Predictions of a model fitted to DFT for possibly hypothetical materials

## non-crystalline Hf0.65Al0.35O1.825
ML-r²SCAN+rVV10 results
remark: a learned potential made the glass
E-modulus: 155 GPa